Surrogate-model predictions

Within surrogate r2SCAN+rVV10, tetragonal Nb₂₁S₈ (110) on top of α-Ta (110) is found to have a work of separation of 4.31 J/m².
Within surrogate r2SCAN+rVV10, rhombohedral As (0001) on top of orthorhombic ZrGe₂ (001) is found to have a work of separation of 0.79 J/m².
PbFCl-type NdOCl (001) on top of tetragonal GeO₂ (100) was studied in surrogate r2SCAN+rVV10, where its work of separation equals 0.35 J/m².
Within surrogate r2SCAN+rVV10, orthorhombic HfTe₅ (021) on top of orthorhombic TlF (001) (remark: this method failed a lab check: work of separation) is found to have a work of separation of 0.26 J/m².
Within surrogate r2SCAN+rVV10, tetragonal NbPd₃ (001) on top of tetragonal ZrO₂ (001) (remark: this method failed a lab check: work of separation) is found to have a work of separation of 2.24 J/m².
orthorhombic Fe₃C (110) on top of hexagonal Ru (0001) was studied in surrogate r2SCAN+rVV10, where its work of separation equals 4.96 J/m².
Within surrogate r2SCAN+rVV10, monoclinic MoO₂ (010) on top of L21 Co₂FeAl (110) is found to have a work of separation of 1.99 J/m².
fcc Pd (111) on top of rhombohedral RbTbSe₂ (101̄4) was studied in surrogate r2SCAN+rVV10 (remark: this method failed a lab check: work of separation), where its work of separation equals 1.35 J/m².
Within surrogate r2SCAN+rVV10, CaFe2O4-type SrY₂O₄ (100) on top of trigonal CaO₂H₂ (0001) is found to have a work of separation of 0.82 J/m².
fluorite-type PrH₂ (111) on top of fluorite-type PtIn₂ (111) was studied in surrogate r2SCAN+rVV10, where its work of separation equals 1.32 J/m².
the interface between In (101) and YOF (0001) was studied in surrogate r2SCAN+rVV10 (remark: this method failed a lab check: a work of adhesion's change between two substrates), where its work of separation equals 0.31 J/m².
orthorhombic YGe₃ (010) on top of orthorhombic La₂TiO₅ (100) was studied in surrogate r2SCAN+rVV10 (remark: this method failed a lab check: work of separation), where its work of separation equals 1.83 J/m².
Within surrogate r2SCAN+rVV10, hexagonal NiSb (0001) on top of trigonal AgScSe₂ (101̄0) (remark: this method failed a lab check: work of separation) is found to have a work of separation of 2.09 J/m².
Within surrogate r2SCAN+rVV10, α-Al (110) on top of tetragonal CuInS₂ (101) (remark: this method failed a lab check: work of separation) is found to have a work of separation of 1.1 J/m².
Within surrogate r2SCAN+rVV10, tetragonal Nb₃B₂ (110) on top of cubic LaMg (110) is found to have a work of separation of 3.15 J/m².
P4/nmm Bi2OS2(001) on Fm-3m AgCl(110) was studied in surrogate r2SCAN+rVV10, where its work of separation equals 0.67 J/m².
Within surrogate r2SCAN+rVV10, hexagonal WC (112̄0) on top of hexagonal perovskite Ba₅Ta₄O₁₅ (0001) (remark: this method failed a lab check: work of separation) is found to have a work of separation of 1.73 J/m².
Within surrogate r2SCAN+rVV10, rhombohedral Y₂C (0001) on top of hexagonal AlN (0001)A (remark: this method failed a lab check: work of separation) is found to have a work of separation of 3.41 J/m².
Within surrogate r2SCAN+rVV10, hexagonal Ru (101̄0) on top of rhombohedral SrCN₂ (011̄2) (remark: this method failed a lab check: work of separation) is found to have a work of separation of 1.19 J/m².
Within surrogate r2SCAN+rVV10, hexagonal Sc₅Ge₃ (101̄0) on top of AlB2-type ThNi₂ (101̄0) is found to have a work of separation of 3.75 J/m².
B2 TiRe (100) on top of α-Ti₃SiC₂ (0001) was studied in surrogate r2SCAN+rVV10, where its work of separation equals 6.61 J/m².
Within surrogate r2SCAN+rVV10, orthorhombic perovskite SrRuO₃ (100) on top of bcc Nb (110) is found to have a work of separation of 3.46 J/m².
TiSi₂ (021) [Cmcm] on top of rhombohedral LaAlO₃ (101̄4) was studied in surrogate r2SCAN+rVV10 (remark: this method failed a lab check: work of separation), where its work of separation equals 1.38 J/m².
Within surrogate r2SCAN+rVV10, cubic CoSi₂ (110) on top of kesterite Cu₂ZnSnS₄ (100) (remark: this method failed a lab check: work of separation) is found to have a work of separation of 1.67 J/m².
rhombohedral Zr₃O (0001) on top of orthorhombic AuSn₄ (110) was studied in surrogate r2SCAN+rVV10, where its work of separation equals 2.89 J/m².
hexagonal Ti₂GaC (0001) on top of oP₁₀-CrB₄ (001) was studied in surrogate r2SCAN+rVV10, where its work of separation equals 4.82 J/m².
Within surrogate r2SCAN+rVV10, Fd-3m LuIr2(100) on P6/mmm BaAg5(11-21) is found to have a work of separation of 2.64 J/m².
P-3m1 PtTe2(0001) on Fm-3m Na2Te(110) was studied in surrogate r2SCAN+rVV10 (remark: this method failed a lab check: work of separation), where its work of separation equals 0.33 J/m².
Within surrogate r2SCAN+rVV10, the interface between Cu₃Au (111) and TiB (101) (remark: this method has passed no lab check, and failed one on pairs that react) is found to have a work of separation of 3.01 J/m².
Within surrogate r2SCAN+rVV10, cubic Fe₃O₄ (110) on top of cubic ZnSe (110) (remark: this method failed a lab check: work of separation) is found to have a work of separation of 0.9 J/m².
rhombohedral Y₂C (0001) on top of tetragonal WB (001) was studied in surrogate r2SCAN+rVV10, where its work of separation equals 3.59 J/m².
Within surrogate r2SCAN+rVV10, cubic CoSi (110) on top of orthorhombic Hf₃AlN (001) is found to have a work of separation of 3.31 J/m².